Machine-learning estimates, not calculations

BiGaO3(001) covered by NbAu2(11-20) by ML-predicted r²SCAN+rVV10 (remark: this method failed a lab check: work of separation) => work of interfacial separation 1.29 J/m²
P4/mmm FePt(001) on P-3m1 MgAl2C2(10-11) by ML-predicted r²SCAN+rVV10 (remark: this method failed a lab check: work of separation) => work of interfacial separation 2.13 J/m²
Pt3Sn(111) on N-ended Ta2N(0001) (ε-Fe2N structure) by ML-predicted r²SCAN+rVV10 (remark: this method has passed no lab check, and failed one on pairs that react) => work of separation (WoS) 2.32 J/m²
NaErS2(10-14) covered by In(101) by ML-predicted r²SCAN+rVV10 (remark: this method failed a lab check: work of separation) => work of interfacial separation 0.58 J/m²